Estimated by a model fitted to DFT

{"formula": "rhombohedral RbHoSe2(10-14) with an AuCu3-type TmIn3(110) overlayer", "xc": "estimated r2SCAN+rVV10", "remark": "this method failed a lab check: work of separation", "ideal work of separation [J m-2]": 0.93}
{"formula": "bcc Ta(110) with a tetragonal CrO2(100) overlayer", "xc": "estimated r2SCAN+rVV10", "ideal work of separation [J m-2]": 3.93}
{"formula": "orthorhombic Ag3PSe4(010) with an antifluorite Ir2P(111) overlayer", "xc": "estimated r2SCAN+rVV10", "remark": "this method failed a lab check: work of separation", "ideal work of separation [J m-2]": 1.59}
{"formula": "Fm-3m NaF(100) on P21/c NdPO4(010)", "xc": "estimated r2SCAN+rVV10", "ideal work of separation [J m-2]": 0.46}